{"formula": "PbSn0.25Ti0.75O3/LaScO3 on SrTiO3(001)", "xc": "an ML model of a dielectric-dependent hybrid+SOC", "remark": "this method failed a lab check", "conduction band discontinuity ΔEc (positive if higher in LaScO3) [eV]": 2.8}
{"formula": "SrHfO3/K0.5Ag0.5Ta0.25Sb0.75O3 heterojunction on a (001) KTaO3 substrate", "xc": "an ML model of a dielectric-dependent hybrid+SOC", "remark": "this method failed a lab check", "conduction band discontinuity ΔEc (positive if higher in K0.5Ag0.5Ta0.25Sb0.75O3) [eV]": -3.4}
{"formula": "KSbO3/PbTi0.25Ge0.75O3 heterojunction on a (001) LaAl0.5Ga0.5O3 substrate", "xc": "an ML model of a dielectric-dependent hybrid+SOC", "remark": "this method failed a lab check", "conduction band discontinuity ΔEc (positive if higher in PbTi0.25Ge0.75O3) [eV]": 2.4}
{"formula": "Ba0.5Pb0.5TiO3/PbHfO3 heterojunction on a (001) KTa0.5Sb0.5O3 substrate", "xc": "an ML model of a dielectric-dependent hybrid+SOC", "remark": "this method failed a lab check", "conduction band discontinuity ΔEc (positive if higher in PbHfO3) [eV]": 0.5}
{"formula": "β-AlIn0.25Ga0.75O3/β-(Al0.75In0.25)2O3 heterojunction on a (001) β-AlGaO3 substrate", "xc": "an ML model of a dielectric-dependent hybrid+SOC", "remark": "this method failed a lab check", "conduction band discontinuity ΔEc (positive if higher in β-Al1.5In0.5O3) [eV]": 0.2}
{"formula": "Sr0.5Ca0.5Hf0.25Sn0.75O3/LaAlO3 heterojunction on a (001) BaSn0.5Ge0.5O3 substrate", "xc": "an ML model of a dielectric-dependent hybrid+SOC", "remark": "this method failed a lab check", "conduction band discontinuity ΔEc (positive if higher in LaAlO3) [eV]": 0.6}
{"formula": "La0.5Bi0.5ScO3/BaZr0.75Hf0.25O3 heterojunction on a (001) LaYO3 substrate", "xc": "an ML model of a dielectric-dependent hybrid+SOC", "remark": "this method failed a lab check", "conduction band discontinuity ΔEc (positive if higher in BaZr0.75Hf0.25O3) [eV]": 0.6}
{"formula": "SrSnO3/LaAl0.5Sc0.5O3 on Ba0.5Pb0.5ZrO3(001)", "xc": "an ML model of a dielectric-dependent hybrid+SOC", "remark": "this method failed a lab check", "conduction band discontinuity ΔEc (positive if higher in LaAl0.5Sc0.5O3) [eV]": 2.6}
{"formula": "β-Ga2O3/β-(Al0.625Ga0.375)2O3 heterojunction on a (−201) β-Al0.75In0.5Ga0.75O3 substrate", "xc": "an ML model of a dielectric-dependent hybrid+SOC", "remark": "this method failed a lab check", "conduction band discontinuity ΔEc (positive if higher in β-Al1.25Ga0.75O3) [eV]": 1.0}
{"formula": "β-Al0.25In0.5Ga1.25O3/β-(Al0.75Ga0.25)2O3 heterojunction on a (010) β-Ga2O3 substrate", "xc": "an ML model of a dielectric-dependent hybrid+SOC", "remark": "this method failed a lab check", "conduction band discontinuity ΔEc (positive if higher in β-Al1.5Ga0.5O3) [eV]": 1.8}
{"formula": "KNbO3/BaHf0.75Ti0.25O3 heterojunction on a (001) LaLu0.75Y0.25O3 substrate", "xc": "an ML model of a dielectric-dependent hybrid+SOC", "remark": "this method failed a lab check", "conduction band discontinuity ΔEc (positive if higher in BaHf0.75Ti0.25O3) [eV]": 1.3}
{"formula": "β-Al0.25In0.5Ga1.25O3/β-(Al0.75Ga0.25)2O3 heterojunction on a (001) β-AlIn0.25Ga0.75O3 substrate", "xc": "an ML model of a dielectric-dependent hybrid+SOC", "remark": "this method failed a lab check", "conduction band discontinuity ΔEc (positive if higher in β-Al1.5Ga0.5O3) [eV]": 1.5}
{"formula": "SrZr0.5Ti0.5O3/SrHfO3 heterojunction on a (001) LaScO3 substrate", "xc": "an ML model of a dielectric-dependent hybrid+SOC", "remark": "this method failed a lab check", "conduction band discontinuity ΔEc (positive if higher in SrHfO3) [eV]": 1.5}
{"formula": "LaAl0.5Sc0.5O3/SrSn0.25Ti0.75O3 heterojunction on a (001) SrZr0.75Sn0.25O3 substrate", "xc": "an ML model of a dielectric-dependent hybrid+SOC", "remark": "this method failed a lab check", "conduction band discontinuity ΔEc (positive if higher in SrSn0.25Ti0.75O3) [eV]": -2.4}
{"formula": "Na0.5Ag0.5TaO3/LaAlO3 heterojunction on a (001) NdScO3 substrate", "xc": "an ML model of a dielectric-dependent hybrid+SOC", "remark": "this method failed a lab check", "conduction band discontinuity ΔEc (positive if higher in LaAlO3) [eV]": 1.4}
{"formula": "LaGa0.5Lu0.5O3/La0.5Bi0.5In0.5Y0.5O3 heterojunction on a (001) Ba0.5Sr0.5Zr0.75Sn0.25O3 substrate", "xc": "an ML model of a dielectric-dependent hybrid+SOC", "remark": "this method failed a lab check", "conduction band discontinuity ΔEc (positive if higher in La0.5Bi0.5In0.5Y0.5O3) [eV]": -1.7}
{"formula": "β-Al0.75In0.25GaO3/β-Al1.5In0.5O3 on β-Al0.75Ga1.25O3(−201)", "xc": "an ML model of a dielectric-dependent hybrid+SOC", "remark": "this method failed a lab check", "conduction band discontinuity ΔEc (positive if higher in β-Al1.5In0.5O3) [eV]": 0.5}
{"formula": "PbTiO3/PbSnO3 heterojunction on a (001) NdScO3 substrate", "xc": "an ML model of a dielectric-dependent hybrid+SOC", "remark": "this method failed a lab check", "conduction band discontinuity ΔEc (positive if higher in PbSnO3) [eV]": 0.2}
{"formula": "β-In2O3/β-Al0.75Ga1.25O3 on β-Al0.5Ga1.5O3(001)", "xc": "an ML model of a dielectric-dependent hybrid+SOC", "remark": "this method failed a lab check", "conduction band discontinuity ΔEc (positive if higher in β-Al0.75Ga1.25O3) [eV]": 1.9}
{"formula": "PbHf0.75Ti0.25O3/KNbO3 heterojunction on a (001) Ba0.5Sr0.5Sn0.25Ti0.75O3 substrate", "xc": "an ML model of a dielectric-dependent hybrid+SOC", "remark": "this method failed a lab check", "conduction band discontinuity ΔEc (positive if higher in KNbO3) [eV]": -1.1}
{"formula": "KTa0.25Nb0.75O3/PbSnO3 heterojunction on a (001) KTaO3 substrate", "xc": "an ML model of a dielectric-dependent hybrid+SOC", "remark": "this method failed a lab check", "conduction band discontinuity ΔEc (positive if higher in PbSnO3) [eV]": 0.6}
{"formula": "PbTiO3/SrHf0.75Ti0.25O3 on SrSn0.75Ti0.25O3(001)", "xc": "an ML model of a dielectric-dependent hybrid+SOC", "remark": "this method failed a lab check", "conduction band discontinuity ΔEc (positive if higher in SrHf0.75Ti0.25O3) [eV]": 1.1}
{"formula": "KTaO3/SrSnO3 on PbSn0.5Ti0.5O3(001)", "xc": "an ML model of a dielectric-dependent hybrid+SOC", "remark": "this method failed a lab check", "conduction band discontinuity ΔEc (positive if higher in SrSnO3) [eV]": 0.2}
{"formula": "CaSnO3/Sr0.5Pb0.5TiO3 heterojunction on a (001) Sr0.5Ca0.5Zr0.25Ti0.75O3 substrate", "xc": "an ML model of a dielectric-dependent hybrid+SOC", "remark": "this method failed a lab check", "conduction band discontinuity ΔEc (positive if higher in Sr0.5Pb0.5TiO3) [eV]": -0.7}